1. Nb7CrGa4W2S20 [C2/m]: ML-r²SCAN+rVV10 bulk modulus 81 GPa
2. Te<sub>17</sub>H<sub>13</sub>FN<sub>2</sub>OSe [P-1]: ML-r²SCAN+rVV10 shifted to the HSE06 gap direct absorption onset at α = 1 μm⁻¹ 1.4 eV
3. Pb<sub>3</sub>SiO<sub>5</sub> [P2<sub>1</sub>]: ML-r²SCAN shifted to the HSE06 gap birefringence (λ = 589 nm) 0.04
4. Li2Cu2Zr4O11 [P-1], at 300 K: ML-DFT (r2SCAN) lattice thermal conductivity (k<sub>L</sub>) 4 W/mK
5. RhPt3Se8 [R-3]: ML-DFT (r2SCAN) ε<sub>2</sub>^inter(2 eV) 17
6. Cr3Te4 [C2/m], neutral Cr vacancy, Cr-rich: ML-r²SCAN+rVV10 total moment difference (final − initial) -5.0 Bohr magnetons
7. orthorhombic Pd<sub>7</sub>Se<sub>4</sub>(010)/hexagonal PtSn(10-10) interface: ML-r²SCAN+rVV10 contact potential difference V<sub>CPD</sub> 0.5 eV
8. La4PtPBa2 [P2/m]: ML-r²SCAN+rVV10 T<sub>lum</sub> (film thickness 10 nm) 47 %
9. barium selenite [Cc]: ML-DFT (r2SCAN) pressure coefficient of the band gap dE_g/dP -33 meV/GPa
10. Al10Zn12Ni5Ir12 [I4/m]: ML-DFT (r2SCAN) E<sub>coh</sub> per atom 4.7 eV atom⁻¹
11. ThP<sub>2</sub>Te<sub>6</sub> [P4<sub>2</sub>/m]: ML-r²SCAN+rVV10 shifted to the HSE06 gap optical constant n at 589 nm 4.0
12. SrSnCrO<sub>5</sub> [C2/c]: ML-r²SCAN+U max. atomic-sphere spin moment m<sub>s</sub> 1.6 Bohr magnetons